Estimates from a network trained on simulations for known or invented materials (not calculations)

[ML-HSE06 + SOC] junction between InGaSb (In fraction 0.125) and AlGaSb (Al fraction 0.375) (substrate: InP(001)): predicted E_g(Al₀.₃₇₅Ga₀.₆₂₅Sb) = 0.90 eV
[ML-r²SCAN+U+rVV10] NaFeAs₂O₇ (space group P2₁/c): SOC-corrected formation energy = -1.63 eV/atom
[ML-DFT-r2SCAN] HfTiAlIrPd4 (space group Cmmm): Drude plasma energy (maximum over directions) = 4.09 eV
[ML-r²SCAN+rVV10] ScMnH₄ (space group P6̄c2), for T = 300 K: frequency ω at which the normalized cumulative κ_L reaches 90% = 240 cm⁻¹
[ML-DFT-r2SCAN] CaLaMg₂Pt₄ (space group Cm): predicted band gap including spin-orbit coupling = 0.00 eV
[ML-r²SCAN with HSE06 band edges] HfN/6H-SiC(0001) (remark: this method failed a lab check): E_F − E_v at the interface = 1.81 eV
[ML-DFT-r2SCAN] MgIn₂Sn₆ (space group C2/m): S-wave velocity V_S = 1.54 km/s
[ML-DFT-r2SCAN] Pt2Au3Sn6 (space group P-62m): mass density = 11.5 g/cm^3
[ML-DFT-r2SCAN] Ra₂La(CO₃)₃F (space group P2₁/m): vibrational free energy at 200 K = 76.4 meV atom⁻¹
[ML-DFT-r2SCAN] HfIr₆InB (space group P4/nmm): smallest principal value of unscreened ħω_p = 3.85 eV
[ML-r²SCAN+U] Na₃Mn₄SbS₉O₁₂ (space group C2/m), for T = 300 K: frequency ω at which the normalized cumulative κ_L reaches 90% = 158 cm⁻¹
[ML-r²SCAN shifted to the HSE06 gap] LaIn(BO3)2 (space group P42/nmc): index of refraction for c-polarized light (589 nm) = 1.82
[ML-DFT-r2SCAN] ScCo₃Si₂ (space group P6/mmm): imaginary part of the interband dielectric function at 0.75 eV = 37.5
[ML-DFT-r2SCAN] Li₂LaIO₆ (space group P2₁/c): SOC-corrected formation energy = -1.92 eV/atom
[ML-DFT-r2SCAN] calcium pentahydridoaluminate (CaAlH₅) (space group Pna2₁): max. longitudinal piezo coefficient d = 12.9 pC/N
[ML-DFT-r2SCAN] LiNF₆ (space group R3̄): electron Fröhlich parameter α_e = 6.7
[ML-DFT-r2SCAN] ThCd2Hg4S8 (space group Pca21): v_l = 3.37 km/s
[ML-r²SCAN+rVV10] K₂CdSb₂ (space group C2/m): v_l = 3.09 km/s
[ML-r²SCAN+U] Sr3PuNiO6 (space group R-3c), at 300 K: frequency ω at which the normalized cumulative κ_L reaches 90% = 177 cm⁻¹
[ML-r²SCAN with HSE06 band edges] LaSi/AlN(0001̄) (remark: this method failed a lab check): E_F − E_v at the interface = 2.89 eV
[ML-r²SCAN+rVV10 with HSE06 band edges] strontium trisulfide (SrS₃) (space group P4̄2₁m), fluorine-for-sulfur substitution (remark: further charges may be stable): (+/0) defect level below the bottom of the conduction band = 2.16 eV
[ML-DFT-r2SCAN] Sr₂IrPt₃V₄ (space group P4̄m2): SOC-corrected formation energy = -0.58 eV/atom
[ML-DFT-r2SCAN] Y₆Co₃SiGe₂ (space group R3̄m): wavelength of the dip in R(λ) = 483 nm
[ML-r²SCAN + SOC] RbLi6Mg4Cl15 (space group Cm): VB spin-splitting coefficient α = 0.0789 eV Å